About these data: all values are estimated by a machine-learned model of the named method and are neither calculated nor measured. Some random noise has been added.

Within the ML-r2SCAN approximation, the segregation energy (minimum dopant energy over interface sites minus its energy within the semiconductor) for the Te_Ge substitutional defect at an interface site in the Cr/Ge(001) stack (remark: an idealized interface) takes the value about -2.7 eV.
The entry for one Mn atom in an interstitial position at the interface that Ge(110) forms with Ti5Si3 (remark: an idealized interface) records the ML-r2SCAN energy of segregation (dopant at the optimal interface site minus dopant in the semiconductor) as -3.5 eV.
In the case of F at an interstitial site located at the Ge(001)/CoSi2 boundary (remark: an idealized interface), the segregation energy from ML-r2SCAN is -1.7 eV.
ML-r2SCAN predicts the dopant segregation energy (best interface site relative to the semiconductor interior, negative if the interface is preferred) for a substitutional Al atom at the buried interface of Zr3Si2-covered Ge(111) (remark: an idealized interface) to be -0.84 eV.
For the Lu/Si(110) interface with an interstitial S atom (remark: an idealized interface), the interface segregation energy (lowest-energy interface site minus semiconductor bulk site) at the ML-r2SCAN level of theory is -4.4 eV.
Q: What is the ML-r2SCAN segregation energy for interstitial Nb where amorphous Al0.6Nd0.4O1.5 meets Si(001) (remark: an idealized interface; a learned potential made the glass)? A: -1.1 eV.
In this work, the segregation energy per dopant atom for S on the Si sublattice at the interface of Mo3Ge on Si(110) (remark: an idealized interface) at the ML-r2SCAN level is -2.67 eV.
Within the ML-r2SCAN approximation, the segregation energy (final minus initial energy as the dopant leaves the semiconductor interior for the best interface site) for one As atom in place of a host Si atom at the interface of Si(001) with an overlayer of LaSn3 (relaxed from COD 5910073) (remark: an idealized interface) takes the value -1.0 eV.
